Rough figures, taken from calculations and perturbed at random

Formula & Symmetry & Case & Theory & Remark & Result \\
\hline
bixbyite In2O3 & Ia-3 & C on O's site next to C on O's site & approximate hybrid DFT (HSE06) & C_O–C_O(+6) may not be converged; a level of C_O–C_O may be missing & charge-state transition level (6+/4+) under the CBM 2.19 eV \\
cubic CdTe & - & Ag_Cd-P_Te complex & approximate hybrid DFT (HSE06) & the host may rearrange around Ag_Cd–P_Te(0) & charge-state transition level (0/1-) under the CBM 1.02 eV \\